Estimates, from a fitted model

Columns: ML-estimated Debye θ [K]; ML-estimated melting temperature [K]
GdFe3B2 480 1922
ReGe (space group P213) 350 1872
AsFePS 484 1213
Ca3Ag4Sn4 237 1175
TaPdCa5 213 1016
Nb0.5Ta1.5PdS5 (space group C2/m) 220 1456
CsNi2Te2 138 1162
KCuAsO4 318 1113